{"compound": "CaMg2N2(10-11) contacted by Co2B(101), coincidence cell 3", "method": "ML-r²SCAN+rVV10 with HSE06 band edges", "remark": "this method failed a lab check", "n-type Schottky barrier [eV]": 1.9}